{"formula": "BaZn3(CO3)4", "sg": "#148", "xc": "ML-r2SCAN", "transverse elastic wave velocity v_t [km/s]": 2.92}
{"formula": "BaDy2MnO5", "sg": "#71", "xc": "ML-r²SCAN+U", "transverse elastic wave velocity v_t [km/s]": 3.01}
{"formula": "KCuFeF6", "sg": "#14", "xc": "ML-r²SCAN+U", "transverse elastic wave velocity v_t [km/s]": 2.53}
{"formula": "Ba4VCu3", "sg": "#25", "xc": "ML-r2SCAN", "transverse elastic wave velocity v_t [km/s]": 1.27}
{"formula": "NbCoNiSr", "sg": "#216", "xc": "ML-r2SCAN", "transverse elastic wave velocity v_t [km/s]": 2.54}
{"formula": "ZnNiPdAu", "sg": "#47", "xc": "ML-r2SCAN", "transverse elastic wave velocity v_t [km/s]": 2.12}
{"formula": "ordered Sr0.5Ca0.5Se0.5S0.5", "sg": "#160", "xc": "ML-r²SCAN+rVV10", "transverse elastic wave velocity v_t [km/s]": 3.10}
{"formula": "ThC", "sg": "#225", "xc": "ML-r2SCAN", "transverse elastic wave velocity v_t [km/s]": 2.72}
{"formula": "LuPa", "sg": "Pm-3m", "xc": "ML-r2SCAN", "transverse elastic wave velocity v_t [km/s]": 1.74}
{"formula": "LaNbSi", "sg": "#129", "xc": "ML-r2SCAN", "transverse elastic wave velocity v_t [km/s]": 2.38}
{"formula": "FeHf4", "sg": "#166", "xc": "ML-r2SCAN", "transverse elastic wave velocity v_t [km/s]": 2.05}
{"formula": "AlAg9Ge6PO28", "sg": "#33", "xc": "ML-r2SCAN", "transverse elastic wave velocity v_t [km/s]": 2.71}